Surrogate-model predictions

[ML-predicted HSE06] 4H-SiC, Ni interstitial directly beside one Se atom in place of a host Si atom: energy lowering upon pairing, Se_Si(0) + Ni_i(0) → Se_Si–Ni_i(0) = 0.74 eV
[estimated HSE06] monoclinic HfO2, Lu on Hf's site next to Na on Hf's site: energy lowering upon pairing, Lu_Hf(-1) + Na_Hf(0) → Lu_Hf–Na_Hf(-1) = 0.49 eV
[surrogate HSE06] α-Al2O3, phosphorus atom occupying an oxygen site paired with a sodium atom at an interstitial site: binding energy (positive if they attract) (P_O(0) + Na_i(+1) → P_O–Na_i(+1)) = 0.31 eV
[ML-HSE06] c-elemental silicon, complex of a B substitutional and vanadium at an interstitial site: binding energy Eb (n-type limit, EF = Ec, energy cost of separating the pair) = 0.4 eV
[surrogate HSE06] rutile GeO2, sodium at a germanium site beside a hafnium atom occupying a germanium site (remark: shallow levels aren't counted): -1/-2 level relative to the VBM = 1.5 eV
[ML-estimated HSE06] β-Ga2O3 (space group C2/m), S replacing an O atom beside Mo in place of one Ga atom (remark: shallow levels aren't counted): +1/0 charge-state transition energy above the VBM = 3.06 eV
[surrogate HSE06] monoclinic ZrO2, N on interstitial sites in charge state -1: rate-limiting migration barrier = 2.01 eV
[estimated HSE06] wurtzite GaN, nearest-neighbour configuration of a vacant Ga site and one Ba atom in place of a host Ga atom: association energy for Ba_Ga(-1) + v_Ga(-1) → Ba_Ga–v_Ga(-2) = 1.32 eV
[ML-HSE06] InGaZnO4 (space group P2/m), single La atom replacing Ga paired with the Ca-on-Ga substitution at nearest-neighbour distance, an ordered alloy: binding energy (attraction positive) for Ca_Ga(-1) + La_Ga(0) → Ca_Ga–La_Ga(-1) = 0.08 eV
[ML-predicted HSE06] low quartz (SiO2), one C atom in place of a host O atom and the O_i defect on neighbouring sites (remark: shallow levels aren't counted): ε(0/-1) referenced to the valence band edge = 5.16 eV